Properties predicted by machine learning (not simulated directly)

When tetragonal HfSc₃Sb₄ [P-4] is calculated with ML-r²SCAN+rVV10, the B0 is 79 GPa.

When tetragonal SrZn₈Cr₂P₂Ir₂ [I4/mmm] is calculated with ML-r2SCAN, the ωp is 2.62 eV.

We ran ML-r²SCAN with HSE06 band edges on the Cᵢ defect in rhombohedral AgLi₅B₆C₆ [R-3m] (remark: further charges may be stable) and found that its transition level ε(0/−) measured from the VBM is 0.89 eV.

When monoclinic ordered In₀.₂₅Ga₀.₇₅S [P2₁/m] is calculated with ML-GW (G0W0 from r²SCAN), the estimated energy gap is 2.91 eV.

We ran ML-r²SCAN+rVV10 with HSE06 band edges on the Va_{Si} defect in monoclinic BeCu₂SiPo₃S [Cm] (Δμ at the growth limit of lowest defect ΔHf) (remark: further charges may be stable) and found that its energy of defect formation with the Fermi level at the gap centre is 1.26 eV.

When orthorhombic PtIr₃Ni₁₂Zn₁₂ [Amm2] is calculated with ML-HSE06, the estimated energy gap is 0.00 eV.

We ran ML-r²SCAN+rVV10 on bilayer MnP2 (remark: this method failed a lab check) and found that its interlayer separation energy is 0.466 J m⁻².

We ran ML-RPBE on the (100) face of monoclinic Mg₂LiSbP [P2₁] and found that its ΔE_H (RPBE) is 0.08 eV.

When amorphous Ge63As20Ti17 oxide is calculated with ML-r²SCAN with HSE06's shift (remark: a learned potential made the glass; this method failed a lab check), the estimated Tauc gap is 4.81 eV.

When rhombohedral Zn₂RbO₃ [R-3m] (300 K) is calculated with ML-r2SCAN, the monoisotopic lattice thermal conductivity is 4.2 W/(m K).

When Y4MgPdZn2 [R-3m] is calculated with ML-r2SCAN, the B0 is 65 GPa.

We ran ML-r²SCAN with HSE06 band edges on the S_{P} defect in tetragonal CdP₂ (cadmium diphosphide) [P4₃2₁2] (Δμ at the growth limit of lowest defect ΔHf) (remark: further charges may be stable) and found that its energy of defect formation with the Fermi level at the gap centre is 1.44 eV.

When the VS₂–ML MoSe₂ interface is calculated with ML-r²SCAN+rVV10 with HSE06 band edges (remark: this method failed a lab check), the n-type SBH is 1.51 eV.

When Mg(0001) on corundum-structured In₂O₃(0001) is calculated with ML-r²SCAN+rVV10 (remark: this method failed a lab check), the work of separation (WoS) is 2.16 J m⁻².

We ran ML-r2SCAN on HfPd8Zn2 [C2/m] and found that its estimated energy gap is 0.00 eV.

We ran ML-r²SCAN with HSE06 band edges on PtSn2 on AlN(000-1) (remark: this method failed a lab check) and found that its n-type SBH is 3.11 eV.